NaCaCdPoH$_6$Ir (20$\bar{1}$) surface in #8 by ML-DFT (r2SCAN) => surface energy 0.30 J/m²